FeMoO3 (R32) by ML-DFT-HSE06 => estimated band gap 1.42 eV
SnAl₄Se₇ (Pmn2₁, no. 31) by ML-DD-r2SCANH with spin-orbit coupling => estimated band gap 3.67 eV
Te₇O₆F₃₀ (R3̄, no. 148) by ML-HSE06 with spin-orbit coupling => estimated band gap 5.21 eV
Ru₃Sr₂Ba₅O₁₅ (Imm2, no. 44) by ML-DFT-HSE06 => estimated band gap 1.90 eV
BaLiAs (P4/nmm, no. 129) by ML-HSE06+D3 => estimated band gap 1.11 eV
YKSe₂ (R3̄m, no. 166) by ML-DD-r2SCANH with spin-orbit coupling => estimated band gap 3.38 eV
GaSiPSe (P6̄m2, no. 187) by ML-DFT-HSE06 => estimated band gap 1.31 eV
Li2CeLuS4 (P2/m) by ML-DFT-HSE06 => estimated band gap 2.41 eV
Ir₂CoNiO₆ (Pmn2₁, no. 31) by ML-DFT-HSE06 => estimated band gap 0.10 eV
HfNi₃O₅ (P2₁/m, no. 11) by an ML model of an optimally tuned hybrid with spin-orbit coupling => estimated band gap 4.41 eV
ordered LaTa₀.₅Nb₀.₅V₂O₁₂S (P1, no. 1) by ML-HSEsol => estimated band gap 3.71 eV
RhBiS₂ (P1̄, no. 2) by ML-DFT-HSE06 => estimated band gap 0.00 eV